Machine-learning estimates, not calculations

estimated r²SCAN+rVV10 predicts that TiSi<sub>2</sub>(001) [Fddd]/CaBr<sub>2</sub>(110) (remark: this method failed a lab check: work of separation) has a separation work of 0.43 J/m2.